ML-r²SCAN+U shifted to the HSE06 gap gives CsPuBr6 (space group R-3m) a Abbe number of 6.6.
ML-r²SCAN shifted to the HSE06 gap+SOC gives Rb2ZrIBr5 (space group I4mm) a Abbe number of 11.1.
ML-r²SCAN+rVV10 shifted to the HSE06 gap gives Cs2RbSbCl6 (space group P-1) a Abbe number of 20.4.
ML-r²SCAN+rVV10 shifted to the HSE06 gap gives CaHgGeS4 (space group Ama2) a Abbe number of 12.8.
ML-r²SCAN shifted to the HSE06 gap predicts that Sr2BeMoO6 (space group Fm-3m) has a Abbe number of 14.1.
ML-r²SCAN shifted to the HSE06 gap gives NaBe2PH2 (space group Pmm2) a Abbe number of 17.2.
ML-r²SCAN shifted to the HSE06 gap predicts that Ra2MgTiO6 (space group C222_1) has a Abbe number of 15.0.
ML-r²SCAN+rVV10 shifted to the HSE06 gap gives C9H10N3O9Sm (space group P-1) a Abbe number of 24.4.
ML-r²SCAN shifted to the HSE06 gap+SOC predicts that cesium hexafluoroiodate(V) (space group R-3) has a Abbe number of 24.7.
ML-r²SCAN shifted to the HSE06 gap predicts that Na6Ca3U2O12 (space group C2) has a Abbe number of 32.1.
ML-r²SCAN shifted to the HSE06 gap predicts that SrAl2SnO6 (space group R3) has a Abbe number of 50.3.
ML-r²SCAN+rVV10 shifted to the HSE06 gap gives C9H6FeO3 (space group P2_1/m) a Abbe number of 24.1.
ML-r²SCAN+rVV10 shifted to the HSE06 gap gives Ca2OS (space group Pmmm) a Abbe number of 24.4.
ML-r²SCAN shifted to the HSE06 gap gives KLi2SiF8 (space group P-1) a Abbe number of 30.5.
ML-r²SCAN+U+rVV10 shifted to the HSE06 gap predicts that Fr4LiCr2AgBr12 (space group P6_3) has a Abbe number of 12.7.
ML-r²SCAN+rVV10 shifted to the HSE06 gap predicts that C11H12CuMoN2O9Bi2 (space group P-1) has a Abbe number of 30.4.